Surrogate-model predictions

| Crystal | System | Theory | Migration barrier [eV] |
|---|---|---|---|
| monoclinic zirconium dioxide | diffusion of zirconium-site iron via zirconium vacancies, -5 charge state | estimated DFT (r2SCAN) | 2.28 |